ML-r²SCAN+rVV10 predicts that RbKCd2As2 (P4mm) has a CBM effective mass of 0.121 m_e.

ML-r²SCAN+rVV10 gives orthorhombic Ba2 C3 In1 La1 S13 (Cmc21) a CBM effective mass of 1.94 m_e.

ML-r²SCAN+rVV10 gives orthorhombic Mo3 Na2 Se12 Tl4 (Cmcm) a CBM effective mass of 1.80 m_e.

ML-r²SCAN predicts that K2RbTaO4 (I-4) has a CBM effective mass of 0.55 m_e.

ML-r²SCAN+rVV10 predicts that C24H32N6O2Te4 (P1) has a CBM effective mass of 3.9 m_e.

ML-r²SCAN gives SrCaTeO5 (P-1) a CBM effective mass of 0.57 m_e.

ML-r²SCAN gives tetragonal F2 Sr2 Te2 Zn1 (P-4m2) a CBM effective mass of 0.30 m_e.

ML-r²SCAN+rVV10 gives monoclinic Ge1 K1 Rb1 S1 Se2 (C2/m) a CBM effective mass of 0.92 m_e.

ML-r²SCAN+rVV10 gives trigonal Br6 Li2 Re1 (P-31m) a CBM effective mass of 5.0 m_e.

ML-r²SCAN+rVV10 predicts that monoclinic As2 Ba1 O6 (C2) has a CBM effective mass of 0.56 m_e.

ML-r²SCAN+rVV10 predicts that triclinic Br1 Se3 Te2 (P-1) has a CBM effective mass of 0.39 m_e.

ML-r²SCAN predicts that TiAg4SnH6F6 (Cmmm) has a CBM effective mass of 1.04 m_e.

ML-r²SCAN predicts that monoclinic Ni5 Sb5 V3 (C2) has a CBM effective mass of 2.04 m_e.

ML-r²SCAN+rVV10 predicts that NaBr2 (R-3m) has a CBM effective mass of 1.09 m_e.

ML-HSE06 with spin-orbit coupling where it matters, over all directions predicts that orthorhombic Ag2 Cd1 Ge1 O4 (Pna21) (carriers: electrons) has a CBM effective mass of 0.28 m_e.

ML-r²SCAN predicts that triclinic Mg3 Na6 O9 Pu1 (P1) has a CBM effective mass of 26.6 m_e.

ML-r²SCAN+rVV10 predicts that triclinic Cs7 F2 O3 Rb1 (P1) has a CBM effective mass of 0.47 m_e.

ML-r²SCAN+U+rVV10 gives cubic F6 Sr1 W1 (Fm-3m) a CBM effective mass of 10.2 m_e.

ML-r²SCAN+rVV10 predicts that triclinic Ag1 Au1 Ge1 Ra1 S4 (P-1) has a CBM effective mass of 0.44 m_e.

ML-r²SCAN+U predicts that monoclinic Na5 O5 W1 (C2/m) has a CBM effective mass of 1.87 m_e.

ML-r²SCAN+rVV10 predicts that CsPSe3 (P21) has a CBM effective mass of 0.93 m_e.

ML-r²SCAN predicts that orthorhombic B3 Ca1 Cs2 H12 Rb1 (Imma) has a CBM effective mass of 0.91 m_e.

ML-r²SCAN predicts that Mg3MoO6 (R-3) has a CBM effective mass of 3.2 m_e.

ML-r²SCAN+rVV10 gives monoclinic H12 Ni7 O10 S1 Zn1 (Cc) a CBM effective mass of 2.9 m_e.